Approximate values: calculated results with some random noise added.

In the approximate r2SCAN description of diffusion of iridium-site aluminum via iridium vacancies in Ir (iridium), the energy at the top of the highest solute-atom jump is about 0.20 eV.
Applied to Al migration by the vacancy mechanism in InP (F-43m, zinc-blende, on In's site, paired with a vacancy of In, charge -3), approximate HSE06 gives the energy at the top of the highest solute-atom jump as about 2.26 eV.
When Zr migration by the vacancy mechanism in TiO2 (I41/amd, anatase, on Ti's site, paired with a vacancy of Ti, charge -4) (remark: The r2SCAN search in 96 sites also met a path whose top is at only about 2.0 eV) is treated with approximate HSE06, the energy at the top of the highest solute-atom jump is about 2.51 eV.
What does approximate r2SCAN give for the energy at the top of the highest solute-atom jump of diffusion of aluminum-site tantalum via aluminum vacancies in Al (aluminum)? about 2.13 eV.
Approximate HSE06 puts the energy at the top of the highest solute-atom jump for diffusion of arsenic-site sulfur via arsenic vacancies in ordered zincblende In0.5Ga0.5As (q = +2) (remark: The search reached its limit of time before it had tried every likely hop, so a lower path is likelier than usual; The guest and the vacancy have formal charges of one sign, so they may repel, and be kept together only by the definition) at 2.33 eV.
Based on approximate r2SCAN, the energy at the top of the highest solute-atom jump for diffusion of zirconium-site silicon via zirconium vacancies in rocksalt zirconium nitride (remark: The lowest form has the vacancy as far from the guest as the definition allows, so they may repel, and be kept together only by the definition) is estimated at 0.40 eV.
Using approximate HSE06, we find that the energy at the top of the highest solute-atom jump for diffusion of aluminum-site indium via aluminum vacancies in AlAs (aluminum arsenide) (q = -3) is about 1.43 eV.
For diffusion of oxygen-site chlorine via oxygen vacancies in rutile titanium dioxide (q = +3), the energy at the top of the highest solute-atom jump at the approximate r2SCAN level of theory is 0.20 eV.
Our approximate r2SCAN estimate of the energy at the top of the highest solute-atom jump for diffusion of germanium-site bismuth via germanium vacancies in Ge (germanium) (q = -2, unpaired electrons: 1) (remark: At the lowest form or the saddle a carrier is only weakly bound, and spreads over much of the supercell; The program warned of excitonic_instability at the lowest form or on the highest hop, so an electronic state may not be the lowest) is about 0.4 eV.
The predicted energy at the top of the highest solute-atom jump for diffusion of oxygen-site nitrogen via oxygen vacancies in β-gallium oxide (q = -1), using approximate HSE06, is 4.1 eV.
In the case of diffusion of nitrogen-site carbon via nitrogen vacancies in AlN (aluminum nitride) (q = 0), the energy at the top of the highest solute-atom jump from approximate r2SCAN is 4.19 eV.
[approximate r2SCAN] The energy at the top of the highest solute-atom jump for diffusion of oxygen-site sulfur via oxygen vacancies in α-quartz silica (q = +2) (remark: r2SCAN's barrier changed by +0.54 eV from the smaller supercell to the larger, so it may not be converged in the cell's size; The r2SCAN search in 72 sites also met a path whose top is at only about 2.7 eV; The lowest form's or the saddle's largest moves, in the smaller cell and then in HSE06, add up to over 0.8 Å, so HSE06's value is less sure) is 3.97 eV.
The approximate r2SCAN prediction for the energy at the top of the highest solute-atom jump of diffusion of titanium-site silver via titanium vacancies in TiN (titanium nitride) is about 0.6 eV.
Approximate r2SCAN puts the energy at the top of the highest solute-atom jump for diffusion of zinc-site copper via zinc vacancies in ZnSe (zinc selenide) (q = -2, unpaired electrons: 1) at 1.4 eV.
The approximate HSE06 result for the energy at the top of the highest solute-atom jump of diffusion of gallium-site germanium via gallium vacancies in β-gallium oxide (q = -2) is about 2.86 eV.
